Estimates for ideal, clean interfaces

Task: estimate the ML-estimated r2SCAN+rVV10 result for a Ru (0001) coating on TiB (101) (FeB structure) (remark: this method has passed no lab check, and failed one on pairs that react).
Answer: W_sep 4.64 J/m2

Q: What does ML-estimated r2SCAN+rVV10 give for the TiGa3 (112)/Pd7Se4 (100) interface?
A: The W_sep is 2.7 J/m2.